At the ML-DFT-r2SCAN level, the (301) face of Y2Fe5Si4 (yttrium iron silicide) in No. 69 shows an electron work function of 3.98 eV.
According to ML-DFT-r2SCAN, Nb2In7SnO16 (niobium indium tin oxide) in No. 156 (remark: without LO-TO splitting) has a maximum zone-center phonon frequency (no LO-TO splitting) of 728 cm⁻¹.
At the ML-DFT-r2SCAN level, Li2Pd3Ag4 in C2/m shows a bare plasma frequency ωpl of 5.59 eV.
According to ML-DFT-r2SCAN, a neutral missing C atom in ZrTa9GaC6 (zirconium tantalum gallium carbide) in No. 166 (in the carbon-rich limit) has a formation enthalpy of 1.98 eV.